Wherever a method is named below, the value is a machine-learned estimate of what it would give, not a calculation or measurement. Some random noise has been added.

In the ML-predicted r2SCAN description of rhenium diboride-type ReB2(10-10) covered first with C at an areal density of 3.7 nm^-2 and then with RuAl(110) (remark: not checked against measurements), the relaxed film-substrate work of separation is 3.72 J/m².
For Cu(111) in contact with TaN-ended ε-TaN-type TaN(11-21) across an interface containing O at 0.33 monolayer coverage (remark: this method has passed no lab check, and failed one on pairs that react), the relaxed work of adhesion expected from ML-predicted r2SCAN+rVV10 is 1.8 J/m2.
The entry for Pb(111) on tungsten carbide-type TaN(10-10) with O impurities at 9.5e14 cm⁻² between them (remark: this method has passed no lab check, and failed one on pairs that react) records the ML-predicted r2SCAN+rVV10 work of separation after relaxation as about 1.16 J/m2.
When rutile-type SnO2(101) covered first with Si at a dose of 7.4e14 cm^-2 and then with Cu(111) (remark: this method failed a lab check: a work of adhesion's change between two substrates) is treated with ML-predicted r2SCAN+rVV10, the relaxed film-substrate work of separation is about 2.36 J/m2.
In the case of Ni(001) on TiO2-ended cubic perovskite-type BaTiO3(001) with C at a coverage of 2/3 ML where the two meet (remark: this method failed a lab check: a work of adhesion's change between two substrates), the relaxed work of separation from ML-predicted r2SCAN+rVV10 is about 1.1 J/m².
At the ML-predicted r2SCAN+rVV10 level, the work of separation after relaxation for NiAl(110)/rutile-type MgF2(110) with 8.8e14 B atoms per square centimetre between film and substrate (remark: this method failed a lab check: a work of adhesion's change between two substrates) is about 0.4 J/m2.
The ML-predicted r2SCAN+rVV10 relaxed work of separation (cost per unit area of detaching the film, with the impurity on the more favourable face) for Sn(100)/Mo2N(101) (anti-anatase structure) with an amount of P equivalent to 3/4 ML between film and substrate (remark: this method has passed no lab check, and failed one on pairs that react) is 0.7 J/m².
Method: ML-predicted r2SCAN+rVV10; property: separation energy per unit area (after relaxation, impurity kept on the side that minimizes the energy); structure: the RuAl(110)/VC(110) (rock salt structure) boundary decorated with C at 8.3 atoms per nm² (remark: this method has passed no lab check, and failed one on pairs that react); value: about 3.7 J/m².
The ML-predicted r2SCAN data give the relaxed film-substrate work of separation for baddeleyite-type HfO2(-111) coated with Cu(001), with Zr at an areal density of 6.9 nm^-2 at the boundary (remark: not checked against measurements) as 1.89 J/m2.
Turning to an overlayer of Bi(0001) on molybdenum disilicide-type MoSi2(101) with N at a coverage of 1.75 ML at the buried interface (remark: this method has passed no lab check, and failed one on pairs that react), the ML-predicted r2SCAN+rVV10 relaxed film-substrate work of separation amounts to 0.78 J/m².
We report the ML-predicted r2SCAN relaxed interfacial work of separation for the Na(110)/TaN-ended ε-TaN-type TaN(0001) interface after the addition of 1.2e15 Ti atoms per square centimetre (remark: not checked against measurements) as 1.16 J/m2.
The ML-predicted r2SCAN+rVV10 functional places the interfacial work of separation for LiTaO3(10-10) (lithium niobate structure) covered first with 5.0 atoms of S per square nanometre and then with Cr(110) (remark: this method failed a lab check: a work of adhesion's change between two substrates) at about 0.3 J/m².
Density functional theory with ML-predicted r2SCAN puts the film-substrate work of separation (including relaxation, with the impurity remaining on the surface where it is more stable) for Mo(110) on rock salt-type TaN(001) with H at an areal density of 2.1 nm^-2 between them (remark: not checked against measurements) at 3.03 J/m².
The ML-predicted r2SCAN relaxed work of adhesion for Sr(001) on YSi(010) (CrB structure) with 4.4 B atoms per square nanometre where the two meet (remark: not checked against measurements) is 1.31 J/m2.
